## PbHf0.25Sn0.75O3/LaScO3 on K0.5Na0.5NbO3(001)
an ML model of a dielectric-dependent hybrid + spin-orbit coupling results
remark: this method failed a lab check
conduction band offset ΔEc (positive if lower in PbHf0.25Sn0.75O3): 2.42 eV

## LaAl0.75Sc0.25O3/Ba0.5Sr0.5TiO3 heterostructure (substrate: AgTaO3(001))
an ML model of a dielectric-dependent hybrid + spin-orbit coupling results
remark: this method failed a lab check
conduction band offset ΔEc (positive if lower in LaAl0.75Sc0.25O3): -2.49 eV

## PbSnO3/NaSbO3 heterostructure (substrate: AgNbO3(001))
an ML model of a dielectric-dependent hybrid + spin-orbit coupling results
remark: this method failed a lab check
conduction band offset ΔEc (positive if lower in PbSnO3): -1.37 eV

## β-Al0.75In0.5Ga0.75O3/β-Al1.5Ga0.5O3 on β-Al0.5Ga1.5O3(−201)
an ML model of a dielectric-dependent hybrid + spin-orbit coupling results
remark: this method failed a lab check
conduction band offset ΔEc (positive if lower in β-Al0.75In0.5Ga0.75O3): 1.11 eV

## β-(Al0.75Ga0.25)2O3/β-Al0.5In0.25Ga1.25O3 heterostructure (substrate: β-Ga2O3(−201))
an ML model of a dielectric-dependent hybrid + spin-orbit coupling results
remark: this method failed a lab check
conduction band offset ΔEc (positive if lower in β-Al1.5Ga0.5O3): -0.93 eV

## BaTiO3/LaScO3 on NdGaO3(001)
an ML model of a dielectric-dependent hybrid + spin-orbit coupling results
remark: this method failed a lab check
conduction band offset ΔEc (positive if lower in BaTiO3): 2.81 eV

## BiScO3/LaAlO3 heterostructure (substrate: KTaO3(001))
an ML model of a dielectric-dependent hybrid + spin-orbit coupling results
remark: this method failed a lab check
conduction band offset ΔEc (positive if lower in BiScO3): 0.88 eV

## BaHf0.75Ti0.25O3/CaSnO3 heterostructure (substrate: Sr0.5Pb0.5TiO3(001))
an ML model of a dielectric-dependent hybrid + spin-orbit coupling results
remark: this method failed a lab check
conduction band offset ΔEc (positive if lower in BaHf0.75Ti0.25O3): -0.01 eV

## Ba0.5Sr0.5Hf0.5Sn0.5O3/Ba0.5Sr0.5ZrO3 heterostructure (substrate: NaTaO3(001))
an ML model of a dielectric-dependent hybrid + spin-orbit coupling results
remark: this method failed a lab check
conduction band offset ΔEc (positive if lower in Ba0.5Sr0.5Hf0.5Sn0.5O3): -1.23 eV

## β-Al0.75In0.25GaO3/β-(Al0.75Ga0.25)2O3 heterostructure (substrate: β-Ga2O3(−201))
an ML model of a dielectric-dependent hybrid + spin-orbit coupling results
remark: this method failed a lab check
conduction band offset ΔEc (positive if lower in β-Al0.75In0.25GaO3): 0.67 eV

## SrSn0.25Ti0.75O3/CaZrO3 heterostructure (substrate: Sr0.5Ca0.5TiO3(001))
an ML model of a dielectric-dependent hybrid + spin-orbit coupling results
remark: this method failed a lab check
conduction band offset ΔEc (positive if lower in SrSn0.25Ti0.75O3): 2.08 eV

## KTa0.5Nb0.5O3/AgNb0.25Sb0.75O3 heterostructure (substrate: LaScO3(001))
an ML model of a dielectric-dependent hybrid + spin-orbit coupling results
remark: this method failed a lab check
conduction band offset ΔEc (positive if lower in KTa0.5Nb0.5O3): -0.77 eV

## CaZr0.25Hf0.75O3/BaZr0.75Hf0.25O3 heterostructure (substrate: LaInO3(001))
an ML model of a dielectric-dependent hybrid + spin-orbit coupling results
remark: this method failed a lab check
conduction band offset ΔEc (positive if lower in CaZr0.25Hf0.75O3): -0.97 eV

## KTaO3/NaTaO3 heterostructure (substrate: BiAl0.5Lu0.5O3(001))
an ML model of a dielectric-dependent hybrid + spin-orbit coupling results
remark: this method failed a lab check
conduction band offset ΔEc (positive if lower in KTaO3): 0.41 eV

## KSbO3/KTa0.75Nb0.25O3 on SrTiO3(001)
an ML model of a dielectric-dependent hybrid + spin-orbit coupling results
remark: this method failed a lab check
conduction band offset ΔEc (positive if lower in KSbO3): 2.39 eV

## BaTiO3/LaGaO3 heterostructure (substrate: PbSnO3(001))
an ML model of a dielectric-dependent hybrid + spin-orbit coupling results
remark: this method failed a lab check
conduction band offset ΔEc (positive if lower in BaTiO3): 1.89 eV